Estimated by a model fitted to DFT

| compound | theory | remark | W_sep [J m⁻²] |
|---|---|---|---|
| Pm-3m TmAu(110) on Fm-3m PbS(110) | estimated r2SCAN+rVV10 | this method failed a lab check: work of separation | 1.63 |
| film of PdGa(111) on BAs(111)A | estimated r2SCAN+rVV10 | this method failed a lab check: work of separation | 2.75 |
| film of Co2FeAl(110) on ZnSiAs2(101) | estimated r2SCAN+rVV10 | this method failed a lab check: work of separation | 1.78 |
| R-3m KErS2(10-14) on I-42d CdSnP2(110) | estimated r2SCAN+rVV10 | - | 0.55 |
| Ga(010)/BaF2(111) (fluorite type) stack | estimated r2SCAN+rVV10 | this method failed a lab check: a work of adhesion's change between two substrates | 0.42 |
| film of In(110) on NbB(111) | estimated r2SCAN+rVV10 | - | 2.45 |
| film of CrO2(110) on BaAu2P4(001) | estimated r2SCAN+rVV10 | this method failed a lab check: work of separation | 1.3 |
| film of PtCoO2(0001) on VNi3(112) | estimated r2SCAN+rVV10 | - | 6.13 |
| film of Ag(110) on cubic ZnS(110) | estimated r2SCAN+rVV10 | this method failed a lab check: work of separation | 0.82 |
| film of Ta3AlC2(0001) on TaAs(101) | estimated r2SCAN+rVV10 | - | 4.33 |
| film of AlAs(111)A on GaP(111)B | estimated r2SCAN+rVV10 | - | 2.79 |
| film of YNi2(111) on GdAlO3(110) | estimated r2SCAN+rVV10 | this method failed a lab check: work of separation | 2.56 |